These calculated values have been blurred a little, so none is exact

[approximate DFT-HSE06] wurtzite beryllium oxide in No. 186, complex of a B atom occupying a Be lattice site and a Li atom occupying a Be lattice site (remark: some electrons of B_Be–Li_Be(-4) may be the host's own; B_Be–Li_Be(-4) may not be converged): pair binding energy ((B_Be–Li_Be) (q = -4) from B_Be (q = -3) + Li_Be (q = -1), energy cost of separating the pair) = -1.23 eV
[approximate DFT-HSE06] HZO in No. 7, complex of an O self-interstitial and an O self-interstitial, chemically ordered alloy: pair binding energy (neutral defects, energy cost of separating the pair) = 0.33 eV
[approximate DFT-HSE06] gallium antimonide, complex of a Be atom occupying a Ga lattice site and a Te atom occupying a Sb lattice site: pair binding energy (Fermi level in the middle of the gap, energy cost of separating the pair) = 0.17 eV
[approximate DFT-HSE06] aluminum nitride, complex of a Hf atom occupying an Al lattice site and a missing Al atom (remark: v_Al can rearrange into a lower defect): pair binding energy ((Hf_Al–v_Al) (q = -1) from Hf_Al (q = +1) + v_Al (q = -2), energy cost of separating the pair) = 1.8 eV
[approximate DFT-HSE06] sapphire (alumina), complex of a Ga atom occupying an Al lattice site and a Zn atom occupying an Al lattice site: pair binding energy ((Ga_Al–Zn_Al) (q = +1) from Ga_Al (q = 0) + Zn_Al (q = +1), energy cost of separating the pair) = -0.58 eV
[approximate DFT-HSE06] C in Fd-3m, Si on C's site next to interstitial H (remark: Si_C–H_i(0) is lower with its parts further apart): pair binding energy ((Si_C–H_i) (q = 0) from Si_C (q = 0) + H_i (q = 0), energy cost of separating the pair) = -0.01 eV
[approximate DFT-HSE06] h-boron nitride in No. 194, complex of B on the N site and N on the B site: pair binding energy (neutral defects, energy cost of separating the pair) = 7.14 eV
[approximate DFT-HSE06] α-quartz germanium dioxide, complex of a P atom occupying a Ge lattice site and a Si atom occupying a Ge lattice site (remark: P_Ge–Si_Ge(-1) has rearranged away from the named sites; the host may rearrange around P_Ge–Si_Ge(-1); the host may rearrange around P_Ge(-1)): pair binding energy ((P_Ge–Si_Ge) (q = -1) from P_Ge (q = -1) + Si_Ge (q = 0), energy cost of separating the pair) = 0.33 eV
[approximate DFT-HSE06] gallium nitride, complex of a C atom occupying a Ga lattice site and a N self-interstitial: pair binding energy (neutral defects, energy cost of separating the pair) = 4.18 eV
[approximate DFT-HSE06] cubic yttrium oxide in No. 206, complex of an Al atom occupying an Y lattice site and a Zr atom occupying an Y lattice site: pair binding energy ((Al_Y–Zr_Y) (q = +2) from Al_Y (q = +1) + Zr_Y (q = +1), energy cost of separating the pair) = -0.16 eV
[approximate DFT-HSE06] α-quartz silica in No. 154, complex of a B atom occupying a Si lattice site and interstitial F (remark: B_Si–F_i(-2) is lower with its parts further apart; B_Si–F_i can rearrange into a lower defect; F_i can rearrange into a lower defect): pair binding energy ((B_Si–F_i) (q = -2) from B_Si (q = -1) + F_i (q = -1), energy cost of separating the pair) = -1.41 eV
[approximate DFT-HSE06] cadmium telluride, complex of an As atom occupying a Te lattice site and a Ga atom occupying a Cd lattice site: pair binding energy ((As_Te–Ga_Cd) (q = 0) from As_Te (q = -1) + Ga_Cd (q = +1), energy cost of separating the pair) = 0.82 eV
[approximate DFT-HSE06] zinc oxide, complex of a Li atom occupying a Zn lattice site and a N atom occupying an O lattice site (remark: Li_Zn probably holds its hole too weakly here): pair binding energy ((Li_Zn–N_O) (q = -1) from Li_Zn (q = -1) + N_O (q = 0), energy cost of separating the pair) = -0.24 eV
[approximate DFT-HSE06] IGZO in No. 10, complex of a Sn atom occupying an In lattice site and an O self-interstitial, chemically ordered alloy: pair binding energy ((Sn_In–O_i) (q = +2) from Sn_In (q = +1) + O_i (q = +1), energy cost of separating the pair) = -1.2 eV
[approximate DFT-HSE06] 4H-SiC in P63mc, As on Si's site next to Si on C's site (remark: As_Si–Si_C(+1) can rearrange into a lower defect; As_Si–Si_C can rearrange into a lower defect): pair binding energy (neutral defects, energy cost of separating the pair) = 0.39 eV
[approximate DFT-HSE06] anatase (titanium dioxide), complex of a missing O atom and a missing Ti atom (remark: the host may rearrange around v_O–v_Ti(0); the host may rearrange around v_Ti(0)): pair binding energy (neutral defects, energy cost of separating the pair) = 4.75 eV
[approximate DFT-HSE06] monoclinic ZrO2 in P21/c, Ga on Zr's site next to N on O's site: pair binding energy ((Ga_Zr–N_O) (q = -2) from Ga_Zr (q = -1) + N_O (q = -1), energy cost of separating the pair) = -0.07 eV
[approximate DFT-HSE06] ZnTe in F-43m, Cl on Te's site next to Cl on Te's site (remark: the host may rearrange around Cl_Te–Cl_Te(0); the host may rearrange around Cl_Te(-1)): pair binding energy ((Cl_Te–Cl_Te) (q = 0) from Cl_Te (q = -1) + Cl_Te (q = +1), energy cost of separating the pair) = 1.09 eV
[approximate DFT-HSE06] HfSiO4 in I41/amd, N on O's site next to interstitial H: pair binding energy ((N_O–H_i) (q = +2) from N_O (q = +1) + H_i (q = +1), energy cost of separating the pair) = 0.23 eV